Estimated by a model fitted to DFT

Formula  Symmetry  System  Method  Result
cuprite Cu2O  -  Ga substituting for O next to an extra, interstitial H atom  surrogate HSE06  binding energy of the pair in charge state +2 1.02 eV
beta-Si3N4  -  single Ca atom replacing Si adjacent to an empty N lattice site  ML-predicted HSE06  association energy for Ca_Si(-2) + v_N(0) → Ca_Si–v_N(-2) 2.31 eV
SiGe, ordered as zinc blende (the real alloy is random)  -  nearest-neighbour configuration of Be on the Si sublattice and the I-on-Ge substitution  ML-HSE06  binding energy (positive if they attract) (Fermi level at the valence band's top) 2.37 eV
beta-Ga2O3  C2/m  substitutional Re on the Ga sublattice beside a F atom occupying an O site  ML-estimated HSE06  stabilization energy of the pair in F_O(+1) + Re_Ga(+2) → F_O–Re_Ga(+3) -1 eV
4H-SiC  -  first-neighbour pair formed by S occupying one C site and one Sn atom in place of a host C atom  estimated HSE06  reaction energy gain for S_C(+2) + Sn_C(0) → S_C–Sn_C(+2) -0.03 eV
wurtzite GaN  -  P substituting for Ga in the first coordination shell of a single Ti atom replacing Ga  ML-estimated HSE06  binding energy with the Fermi level at the conduction band's bottom 0.56 eV
wurtzite AlN  -  Cd_Al substitutional defect and the Ge_Al substitutional defect on neighbouring sites  estimated HSE06  neutral complex dissociation energy 4.92 eV
θ-Al2O3  -  F_O-Zr_Al pair  estimated HSE06  energy released by the reaction F_O(+1) + Zr_Al(+1) → F_O–Zr_Al(+2) -0.6 eV
α-quartz SiO2  -  Re on Si's site next to interstitial K  ML-estimated HSE06  pair binding energy at total charge +3 -1.18 eV
quartz-type GeO2  -  Ga at a Ge site paired with a Cl interstitial  estimated HSE06  energy released by the reaction Ga_Ge(0) + Cl_i(+1) → Ga_Ge–Cl_i(+1) 0.86 eV
h-BN  -  V_N defect adjacent to Ti occupying one B site  ML-estimated HSE06  fixed-charge binding energy for Ti_B(0) + v_N(0) → Ti_B–v_N(0) 4.08 eV
HfZrO4  Pc  complex of iodine substituting for oxygen and titanium substituting for zirconium, an ordered alloy  ML-estimated HSE06  defect-pair binding energy for I_O(0) + Ti_Zr(-1) → I_O–Ti_Zr(-1) 1.19 eV
zinc-blende ZnS  -  B on Zn's site next to a vacancy of S  estimated HSE06  pair binding energy for a Fermi level at the valence band's top -0.38 eV
ZnTe  F-43m  Li_i defect next to Cr at an interstitial site  estimated HSE06  charge-conserving binding energy for Cr_i(+1) + Li_i(+1) → Cr_i–Li_i(+2) -0.15 eV
cubic GaP  -  nearest-neighbor pair of a N atom at an interstitial site and a Sb_Ga substitution  estimated HSE06  energy lowering upon pairing, Sb_Ga(+2) + N_i(-1) → Sb_Ga–N_i(+1) 1.17 eV
silicon  -  Ag at a Si site next to a K atom at an interstitial site  estimated HSE06  binding energy for Ag_Si(-1) + K_i(+1) → Ag_Si–K_i(0) 0.84 eV
zircon, ZrSiO4  -  copper replacing a silicon atom paired with magnesium at a silicon site  surrogate HSE06  charge-conserving binding energy for Cu_Si(0) + Mg_Si(-2) → Cu_Si–Mg_Si(-2) 0.6 eV
2H-MoS2  -  complex of a single Ta atom replacing Mo and the Ta_Mo substitutional defect at nearest-neighbour separation  ML-estimated HSE06  fixed-charge binding energy for Ta_Mo(-1) + Ta_Mo(-1) + h⁺ → Ta_Mo–Ta_Mo(-1) -0.18 eV
polar orthorhombic HfO2  -  Ag on Hf's site next to N on O's site  surrogate HSE06  binding energy (positive if they attract) (Ag_Hf(-3) + N_O(-1) → Ag_Hf–N_O(-4)) -0.49 eV
tetragonal SrTiO3  -  nearest-neighbor pair of an extra, interstitial Fe atom and Hf on the Ti site  surrogate HSE06  complex binding energy for total charge 0 -0.05 eV
hexagonal La2O3  -  indium in place of one lanthanum atom paired with a Se_O substitution  estimated HSE06  defect-pair binding energy for In_La(0) + Se_O(+6) → In_La–Se_O(+6) 1.18 eV
zinc-blende InP  F-43m  nearest-neighbor pair of a potassium interstitial and tin in place of one indium atom  ML-estimated HSE06  binding energy (positive if they attract) (Sn_In(+1) + K_i(+1) + 2 e⁻ → Sn_In–K_i(0)) -0.28 eV
zinc-blende GaSb  -  Al on Ga's site next to Ga on Sb's site  ML-HSE06  binding energy with pair and constituents neutral 0.23 eV
rhombohedral LaAlO3  R-3c  Zn-on-Al substitution adjacent to the C-on-Al substitution  ML-HSE06  fixed-charge binding energy (q = -2) 0.12 eV